Estimates from a network trained on simulations for possibly hypothetical materials (not calculations):

When Al5Y4Sr [P4/mmm, tetragonal] is calculated with ML-DFT (r2SCAN), the rigidity modulus is 33.2 GPa. We ran ML-DFT (r2SCAN) on CuMg6Si2 [P-62m, hexagonal] and found that its rigidity modulus is 36.4 GPa. We ran ML-DFT (r2SCAN) on Au12Ga4MgY3Cs4 [P63/mmc, hexagonal] and found that its rigidity modulus is 14.6 GPa. When AgH22C28S6N5O4 [P-1, triclinic] is calculated with ML-r²SCAN+rVV10, the rigidity modulus is 5.6 GPa. We ran ML-r²SCAN+rVV10 on Pt2Cd [Fd-3m] and found that its rigidity modulus is 65 GPa. When Cu3Ga8Al4O21 [Cmcm, orthorhombic] is calculated with ML-r²SCAN+U+rVV10, the rigidity modulus is 92 GPa. When C6H8F5ZrTe [P-1] is calculated with ML-r²SCAN+rVV10, the rigidity modulus is 7.2 GPa. We ran ML-DFT (r2SCAN) on NH4CuCl3 [P-4m2] and found that its rigidity modulus is 12.9 GPa. We ran ML-DFT (r2SCAN) on Zn2AuSc3 [P-3m1, trigonal] and found that its rigidity modulus is 45.1 GPa. We ran ML-DFT (r2SCAN) on PuNi3O6 [P1, triclinic] and found that its rigidity modulus is 63 GPa. We ran ML-DFT (r2SCAN) on Ga2ZnCoLa [P4/mmm, tetragonal] and found that its rigidity modulus is 52 GPa. We ran ML-DFT (r2SCAN) on Ca3SrSbAs3O14 [P-1, triclinic] and found that its rigidity modulus is 40.6 GPa. When Co2CaGeSi [I4mm, tetragonal] is calculated with ML-DFT (r2SCAN), the rigidity modulus is 80 GPa. When Rh5Cu4Sn [P4/mmm] is calculated with ML-DFT (r2SCAN), the rigidity modulus is 66 GPa. When Ir4Ni2Nb4Ti9Ta2 [C2/m, monoclinic] is calculated with ML-DFT (r2SCAN), the rigidity modulus is 88 GPa. When Co9Re2V [Pmm2, orthorhombic] is calculated with ML-DFT (r2SCAN), the rigidity modulus is 119 GPa.